Estimates for ideal, clean interfaces

## Mo(110) on top of YSi(010)
estimated r²SCAN+rVV10 results
remark: this method has passed no lab check, and failed one on pairs that react
W_sep: 2.8 J m-2

## Pm-3m YB6(111) on R-3c InF3(01-12)
estimated r²SCAN+rVV10 results
remark: this method failed a lab check: work of separation
W_sep: 1 J m-2

## B6O(01-12) covered by triclinic HfZrO4(001) [baddeleyite (001)]
estimated r²SCAN+rVV10 results
W_sep: 3.5 J m-2

## SrPd2(111) covered by MgB2(0001)
estimated r²SCAN+rVV10 results
W_sep: 3.1 J m-2

## CuInSe2(101) covered by ZnCl2(010)
estimated r²SCAN+rVV10 results
W_sep: 0.6 J m-2

## BaMg2As2(10-11) covered by YSi(010)
estimated r²SCAN+rVV10 results
remark: this method failed a lab check: work of separation
W_sep: 1.2 J m-2

## Ca2Ga2O5(110) covered by Mg(0001)
estimated r²SCAN+rVV10 results
remark: this method failed a lab check: work of separation
W_sep: 1.4 J m-2

## Al(110) covered by CuS(0001)
estimated r²SCAN+rVV10 results
W_sep: 1.6 J m-2

## R-3m RbTmS2(10-11) on Pmc21 AlGaN2(110) [wurtzite (10-10)]
estimated r²SCAN+rVV10 results
W_sep: 0.9 J m-2

## RbHoO2(10-11) covered by Ta3B2(111)
estimated r²SCAN+rVV10 results
remark: this method failed a lab check: work of separation
W_sep: 1.7 J m-2

## Ti3AlC2(0001) covered by Ir(110)
estimated r²SCAN+rVV10 results
W_sep: 6.3 J m-2

## RbCl(100) covered by Zr2Ni(211)
estimated r²SCAN+rVV10 results
remark: this method failed a lab check: work of separation
W_sep: 0.6 J m-2

## Si(100) covered by InTe(100)
estimated r²SCAN+rVV10 results
remark: this method failed a lab check: work of separation
W_sep: 1.2 J m-2

## Sc(0001) on top of LaScO3(001)
estimated r²SCAN+rVV10 results
remark: this method failed a lab check: a work of adhesion's change between two substrates
W_sep: 2.1 J m-2

## I4/m Nb5Te4(110) on I4/mcm Hf2Ge(211)
estimated r²SCAN+rVV10 results
W_sep: 1.7 J m-2

## PdSi(111) covered by body-centered cubic W(110)
estimated r²SCAN+rVV10 results
W_sep: 4.7 J m-2

## HfB2(0001) covered by Zr5Al3C(10-10)
estimated r²SCAN+rVV10 results
W_sep: 5.2 J m-2

## P42/mnm IrO2(101) on P-31m PbSb2O6(11-20)
estimated r²SCAN+rVV10 results
remark: this method failed a lab check: work of separation
W_sep: 1.6 J m-2

## CuPd(110) on top of InTaO4(−111)
estimated r²SCAN+rVV10 results
remark: this method failed a lab check: a work of adhesion's change between two substrates
W_sep: 1.3 J m-2

## Li3Sb(111) covered by ZrW2(111)
estimated r²SCAN+rVV10 results
remark: this method failed a lab check: work of separation
W_sep: 2 J m-2

## Im-3m V(111) on Fd-3m YPt2(111)
estimated r²SCAN+rVV10 results
W_sep: 4.4 J m-2

## Ni3Si(100) covered by Ta4N5(001)
estimated r²SCAN+rVV10 results
W_sep: 3.5 J m-2

## PbS(111) covered by Cr2O3(0001)
estimated r²SCAN+rVV10 results
W_sep: 1 J m-2

## LaPt2(110) covered by Mo5Si3(110)
estimated r²SCAN+rVV10 results
W_sep: 3.4 J m-2